Surrogate-model predictions

rhombohedral Al2O3 (R-3c), germanium hopping between interstitial positions, corundum, q=+2 / ML-estimated DFT-r2SCAN / migration barrier: 2.43 eV
GeO2 (P42/mnm), Ca migration by the vacancy mechanism, rutile, on Ge's site, paired with a vacancy of Ge, charge -6 / ML-estimated DFT-r2SCAN / migration barrier: 2.5 eV
orthorhombic HfO2 (Pca21), selenium hopping between interstitial positions, polar orthorhombic, q=0 / estimated DFT-HSE06 / migration barrier: 1.07 eV
Si (Fd-3m), Cu migration by the vacancy mechanism, diamond-cubic, on Si's site, paired with a vacancy of Si, charge 0 / ML-predicted DFT-r2SCAN / migration barrier: 1.09 eV
cubic Y3Al5O12 (Ia-3d), tungsten hopping between interstitial positions, garnet, q=+6 / surrogate DFT-HSE06 / migration barrier: 1.95 eV
hexagonal AlN (P63mc), tantalum hopping between interstitial positions, wurtzite, q=0 / surrogate DFT-r2SCAN / migration barrier: 1.87 eV
cubic BAs (F-43m), niobium–vacancy pair moving on the boron sublattice, zinc-blende, q=-2 / ML-DFT-r2SCAN / migration barrier: 3.59 eV
cubic MgO (Fm-3m), nitrogen hopping between interstitial positions, rock-salt, q=-3 / estimated DFT-HSE06 / migration barrier: 2.04 eV
tetragonal ZrO2 (P42/nmc), palladium hopping between interstitial positions, tetragonal, q=0 / ML-predicted DFT-r2SCAN / migration barrier: 1.08 eV
trigonal SiO2 (P3221), germanium hopping between interstitial positions, α-quartz, q=+4 / estimated DFT-r2SCAN / migration barrier: 0.64 eV
cubic ZnTe (F-43m), germanium–vacancy pair moving on the zinc sublattice, zinc-blende, q=0 / surrogate DFT-HSE06 / migration barrier: 1.77 eV
cubic BN (F-43m), copper hopping between interstitial positions, zinc-blende, q=0 / ML-DFT-r2SCAN / migration barrier: 0.87 eV